Al7 Mn8 V8 Zn1 (space group Amm2, #38) by ML-r2SCAN => energy width ΔE of the hyperbolic window 0.000 eV
La28 Ru7 S8 Se18 Sn5 (space group C2/m, #12) by ML-r²SCAN+rVV10 => energy width ΔE of the hyperbolic window 0.005 eV
Ba5 Fe1 (space group Cm, #8) by ML-r2SCAN => energy width ΔE of the hyperbolic window 0.000 eV
Al4 Ca2 Cu3 Ga1 Rh3 Y3 (space group I-4, #82) by ML-r2SCAN => energy width ΔE of the hyperbolic window 0.000 eV
Ga4 Pd7 Sm3 (space group C2/m, #12) by ML-r2SCAN => energy width ΔE of the hyperbolic window 0.000 eV
Mg3 Pt2 Y9 Zn1 (space group P-6, #174) by ML-r2SCAN => energy width ΔE of the hyperbolic window 0.000 eV
Ba3Ga2Ge4 (space group C2/m) by ML-r2SCAN => energy width ΔE of the hyperbolic window 0.000 eV
Cr1 Ta9 W3 Zn2 (space group Pca21, #29) by ML-r2SCAN => energy width ΔE of the hyperbolic window 0.000 eV
Hf3 Li1 Sn3 Te5 (space group P-42m, #111) by ML-r²SCAN+rVV10 => energy width ΔE of the hyperbolic window 0.116 eV
In1 Mg1 Pt4 Zn2 (space group P4/mmm, #123) by ML-r2SCAN => energy width ΔE of the hyperbolic window 0.000 eV
La3 Rh8 Y1 (space group P3m1, #156) by ML-r2SCAN => energy width ΔE of the hyperbolic window 0.000 eV
Ag1 Pd9 Pt2 (space group P4/mmm, #123) by ML-r2SCAN => energy width ΔE of the hyperbolic window 0.000 eV
Ag2 Pt1 Zr1 (space group I4/mmm, #139) by ML-r2SCAN => energy width ΔE of the hyperbolic window 0.000 eV
Au7 Ga1 Ru3 (space group C2/m, #12) by ML-r2SCAN => energy width ΔE of the hyperbolic window 0.000 eV
Sb1 Sc4 Te7 (space group P-3m1, #164) by ML-r²SCAN+rVV10 => energy width ΔE of the hyperbolic window 0.059 eV
Cu1 Pd1 Se2 (space group Pmna, #53) by ML-r²SCAN+rVV10 => energy width ΔE of the hyperbolic window 0.000 eV
Ga4 Ni3 Pd2 Zn1 (space group P-4m2, #115) by ML-r2SCAN => energy width ΔE of the hyperbolic window 0.000 eV
Ni12As5 (space group I4/m) by ML-r2SCAN => energy width ΔE of the hyperbolic window 0.000 eV
In1 Ir2 Ti2 (space group P42/mnm, #136) by ML-r2SCAN => energy width ΔE of the hyperbolic window 0.000 eV
PdCoRhCu (space group Pmmm) by ML-r2SCAN => energy width ΔE of the hyperbolic window 0.000 eV
C1 S1 Te1 V2 (space group P3m1, #156) by ML-r²SCAN+rVV10 => energy width ΔE of the hyperbolic window 0.000 eV
Ir2 Mg5 Pd1 Sr1 (space group P4/nmm, #129) by ML-r2SCAN => energy width ΔE of the hyperbolic window 0.000 eV
Ag2 Ga5 In7 Pd8 Si2 (space group P-6m2, #187) by ML-r2SCAN => energy width ΔE of the hyperbolic window 0.000 eV
Ge1 Ni2 Rh5 (space group Pmmn, #59) by ML-r2SCAN => energy width ΔE of the hyperbolic window 0.000 eV
As1 Gd4 S1 Sb2 (space group P2/m, #10) by ML-r2SCAN => energy width ΔE of the hyperbolic window 0.000 eV
Pd3Au4In2Ga2 (space group P-3m1) by ML-r2SCAN => energy width ΔE of the hyperbolic window 0.000 eV
EuMo2B6 (space group Immm) by ML-r2SCAN => energy width ΔE of the hyperbolic window 0.000 eV
Cu2 Ni11 Rh1 S12 (space group P21/c, #14) by ML-r2SCAN => energy width ΔE of the hyperbolic window 0.000 eV
ScMgCu2Zn2 (space group P-6m2) by ML-r2SCAN => energy width ΔE of the hyperbolic window 0.000 eV
Al3 Fe1 Sc4 (space group P4/mmm, #123) by ML-r2SCAN => energy width ΔE of the hyperbolic window 0.000 eV
Ac1 Au5 Cs6 (space group Imm2, #44) by ML-r2SCAN => energy width ΔE of the hyperbolic window 0.000 eV
Ba8Tl4Ge9Pd3 (space group Fmmm) by ML-r2SCAN => energy width ΔE of the hyperbolic window 0.000 eV